Estimates from a network trained on simulations for known or invented materials (not simulated directly)

When Pt with Li in solid solution (850 K) is calculated with ML-r2SCAN, the Gibbs free energy of grain boundary segregation is 0.04 eV.

When the Tc impurity in HCP Co at T = 700 K is calculated with ML-r2SCAN, the Gibbs free energy of grain boundary segregation is -0.22 eV.

We ran ML-r2SCAN on Ag with H in solid solution (600 K) and found that its Gibbs free energy of grain boundary segregation is 0.00 eV.

We ran ML-r2SCAN on Os in Pt at 850 K and found that its Gibbs free energy of grain boundary segregation is 0.02 eV.

We ran ML-r2SCAN on Ru with Pd in solid solution (700 K) and found that its Gibbs free energy of grain boundary segregation is -0.38 eV.

When the Mo impurity in HCP Co at T = 700 K is calculated with ML-r2SCAN, the Gibbs free energy of grain boundary segregation is -0.25 eV.

We ran ML-r2SCAN on Mn in hcp Co at 750 K and found that its Gibbs free energy of grain boundary segregation is -0.22 eV.

When Cl in Ta at 500 K is calculated with ML-r2SCAN, the Gibbs free energy of grain boundary segregation is -1.94 eV.

When Cl in Ag at 850 K is calculated with ML-r2SCAN, the Gibbs free energy of grain boundary segregation is -0.47 eV.

We ran ML-r2SCAN on C in Ni at 500 K and found that its Gibbs free energy of grain boundary segregation is -0.82 eV.

We ran ML-r2SCAN on H in Au at 600 K and found that its Gibbs free energy of grain boundary segregation is -0.13 eV.

We ran ML-r2SCAN on Au with Hg in solid solution (850 K) and found that its Gibbs free energy of grain boundary segregation is -0.25 eV.

When Rh with Pd in solid solution (400 K) is calculated with ML-r2SCAN, the Gibbs free energy of grain boundary segregation is -0.25 eV.

When Al with Sc in solid solution (500 K) is calculated with ML-r2SCAN, the Gibbs free energy of grain boundary segregation is -0.38 eV.

We ran ML-r2SCAN on Ti with Au in solid solution (550 K) and found that its Gibbs free energy of grain boundary segregation is -0.34 eV.

We ran ML-r2SCAN on In in Ta at 850 K and found that its Gibbs free energy of grain boundary segregation is -0.34 eV.

When Te in Ni at 550 K is calculated with ML-r2SCAN, the Gibbs free energy of grain boundary segregation is -0.93 eV.

We ran ML-r2SCAN on Ge in Ni at 600 K and found that its Gibbs free energy of grain boundary segregation is -0.37 eV.

When Ir with In in solid solution (550 K) is calculated with ML-r2SCAN, the Gibbs free energy of grain boundary segregation is -0.80 eV.

When N in Ta at 900 K is calculated with ML-r2SCAN, the Gibbs free energy of grain boundary segregation is -1.21 eV.

We ran ML-r2SCAN on Al with Ru in solid solution (500 K) and found that its Gibbs free energy of grain boundary segregation is -0.48 eV.

We ran ML-r2SCAN on Al with Zr in solid solution (800 K) and found that its Gibbs free energy of grain boundary segregation is -0.43 eV.

When Ag with F in solid solution (550 K) is calculated with ML-r2SCAN, the Gibbs free energy of grain boundary segregation is -0.62 eV.

When H in W at 600 K is calculated with ML-r2SCAN, the Gibbs free energy of grain boundary segregation is -1.42 eV.